# Predictions of a model fitted to DFT for materials that may not exist (not calculations)

[ML-r²SCAN] La5TeCl3O9 (Pm, no. 6): electron effective mass = 1.19 m₀
[ML-r²SCAN] SrCaCu4Ga2 (P-6m2, no. 187): B0 = 60 GPa
[ML-HSE06+SOC] interface of In0.125Ga0.875As0.0625P0.9375 with In0.5Ga0.5P, pseudomorphic on GaAs(001) (remark: this method failed a lab check): conduction band lineup (In0.5Ga0.5P measured from In0.125Ga0.875As0.0625P0.9375) = 0.00 eV
[ML-HSE06] SrAs (C2/m, no. 12): estimated band-gap energy = 0.36 eV
[ML-r²SCAN] Er3ZnN (0 0 1) (Pnma, no. 62): electron work function = 2.50 eV
[ML-r²SCAN] Cs2HgGeO2Se2 (C2), neutral Cs vacancy, Cs-rich: E_f = 4.08 eV
[ML-HSE06] Cs3ZnH5 (I4/mcm, no. 140): estimated band-gap energy = 3.77 eV
[ML-r²SCAN] Nb6Mo3Ru (P21/m, no. 11): estimated band-gap energy = 0.00 eV
[ML-r²SCAN with HSE06's shift] amorphous HfO2–Nb2O5–La2O3–SiO2 (54.9 mol% HfO2, 23.2 mol% Nb2O5, 17.6 mol% La2O3, 4.2 mol% SiO2) (remark: a learned potential made the glass; this method failed a lab check): estimated Tauc optical gap = 4.55 eV
[ML-r²SCAN with HSE06 band edges] TaV2/Si(110) contact (remark: this method failed a lab check): Ec − EF at the interface = 0.44 eV
[ML-r²SCAN] MnTa3O6 (C2/m, no. 12), neutral vacant oxygen site (VO), O-rich growth conditions: E_f = 5.10 eV
[ML-r²SCAN] K6Na4In4S2O23 (P21, no. 4) (remark: without LO-TO splitting): ω_max(Γ) = 1077 cm⁻¹